{"formula": "CaIr4As12", "sg": "Im-3", "xc": "ML-r²SCAN+rVV10", "modulus of rigidity [GPa]": 76}
{"formula": "AuCdAs", "sg": "F-43m", "xc": "ML-r2SCAN", "modulus of rigidity [GPa]": 11.6}
{"formula": "CuMn2S4", "sg": "Fd-3m", "xc": "ML-r2SCAN", "modulus of rigidity [GPa]": 33.7}
{"formula": "LiCo3Pd4Si14", "sg": "Immm", "xc": "ML-r2SCAN", "modulus of rigidity [GPa]": 52}